compound & space group & method & γ_surf [J/m²] \\
\hline
(100)-oriented La₂Pt₇InC₃ surface & #119 & ML-r2SCAN & 1.24 \\